To the reader: each result here is what a machine-learned model estimates the named functional would give, not a calculation or measurement. Some random noise has been added.

The relaxed work of separation (cost per unit area of detaching the film, with the impurity on the more favourable face) obtained with ML-r2SCAN for Ba(110) on bixbyite-type Sc2O3(110) with B at 1.62 monolayer coverage where the two meet (remark: not checked against measurements) is 0.8 J/m².
Note that the ML-HSE06 binding energy (cost of moving the two defects far apart, all species neutral) for the 1NN complex of Na at a site normally held by Ge with In at a site normally held by Si in SiGe, ordered as zinc blende (the real alloy is random) is 1.0 eV.
In the ML-r2SCAN description of substitutional Mg on the Si site in the interfacial region of amorphous Y0.8Ta0.2O1.7/SiGe3(001) (remark: an idealized interface; a learned potential made the glass), the segregation energy per dopant atom is -1.6 eV.
The table lists the ML-HSE06 pair binding strength (energy by which the neutral pair lies below its separate neutral constituents) for interstitial Ni immediately neighbouring interstitial Hf in InP as 0.9 eV.
We consider Br substituting for N in the first coordination shell of substitutional Te on the N site in Si3N4 (P63/m), for which the ML-HSE06 neutral binding energy (referenced to the two isolated neutral defects, positive if pairing is favoured) is about 0.4 eV.
Modelling Hf at an interstitial site at the interface of SiGe(001) with an overlayer of C49-TiSi2 (remark: an idealized interface) with ML-r2SCAN, one finds that the segregation energy per dopant atom is -2.78 eV.
The separation energy per unit area (after relaxation, impurity kept on the side that minimizes the energy) for Tl(0001) deposited over O impurities at 3.0e14 cm⁻² on Si2N2O(110) (sinoite structure) (remark: not checked against measurements), according to ML-r2SCAN, is 2.03 J/m².
The ML-HSE06 number for the pair binding energy of one Ta atom in an interstitial position and the Sr-on-Si substitution in adjacent positions in the β-Si3N4 lattice (remark: all defects neutral) is 10.0 eV.
The relaxed work of separation (cost per unit area of detaching the film, with the impurity on the more favourable face) that ML-r2SCAN assigns to andalusite-type Al2SiO5(001) covered first with 3.3e14 atoms/cm² of P and then with W(110) (remark: not checked against measurements) is about 0.8 J/m2.
This section concerns the Zn-on-Si substitution paired with an extra N atom between lattice sites at nearest-neighbour distance in ZrSiO4 (I41/amd) (remark: all defects neutral), whose binding energy in ML-HSE06 is 3.95 eV.
With exchange and correlation described by ML-r2SCAN+rVV10, the work of separation after relaxation for the Pt(111)/SrMoO4(001) (scheelite structure) interface after the addition of 13.8 atoms/nm² of Mn (remark: this method failed a lab check: a work of adhesion's change between two substrates) is about 1.61 J/m2.
For the S-on-Si substitution located at the SiGe(110)/Mo3Si boundary (remark: an idealized interface), we find the ML-r2SCAN best-site segregation energy (interface minus semiconductor interior) to be -2.18 eV.
According to ML-HSE06, the neutral-state binding energy for a pair of adjacent defects in SiC (P63mc) comprising Cu at an interstitial site and H at a site normally held by C equals about 3.9 eV.
